InO (space group Pm-3m) was studied in ML-HSE06, where its estimated energy gap equals 0.00 eV. Within ML-r2SCAN, ScZr12In3 (space group P4/mmm, #123) is found to have an estimated energy gap of 0.00 eV. Within ML-HSE06, C4H6O7Ba (space group P21) is found to have an electronic dielectric constant of 2.45. (V,Pr)O_x-inserted amorphous SiO2/HfO2 (inserted cations: 75% V, 25% Pr) was studied in ML-r2SCAN (remark: a learned potential made the glass; this method failed a lab check; the HfO2 is largely crystalline), where its threshold voltage shift equals -0.302 V. a-Al2O3 with a crystalline Hf3NbC4 overlayer was studied in ML-r2SCAN (remark: a learned potential made the glass; this method failed a lab check), where its effective work function equals 4.07 eV. Within an ML model of the study of adsorption in HSE06+D4 (starting from r²SCAN's structures), the (1 0 0) perovskite EuScO3 surface is found to have an E_ads(F) from HSE06+D4 of 0.04 eV. V2RhAl2 (space group I4/mmm, #139) was studied in ML-r2SCAN, where its formation energy from the elements equals -0.58 eV per atom. Lu2Ag4HgSe5 (space group I-42d) was studied in ML-r²SCAN+rVV10, where its estimated energy gap equals 0.67 eV. Within ML-r2SCAN, a-Al2O3 with a WV overlayer, with 7 O/nm² at the interface (remark: a learned potential made the glass) is found to have an unrelaxed work of separation of 1.96 J m-2. Within ML-r2SCAN, ScGe4Ni (space group F-43m, #216) is found to have an estimated energy gap of 0.00 eV. CaMnTiN3 (space group Cm) was studied in ML-r2SCAN, where its ħω_p equals 1.54 eV. Within ML-r2SCAN, a-ZrO2 with a Pd3Ta overlayer, with 7 O/nm² at the interface (remark: a learned potential made the glass) is found to have an unrelaxed work of separation of 3.37 J m-2.